Machine-learning estimates, not calculations

rhombohedral Y2C(0001) on an orthorhombic Fe3Al2Si4(001) substrate
functional: surrogate r²SCAN+rVV10
work of interfacial separation: 3.19 J m-2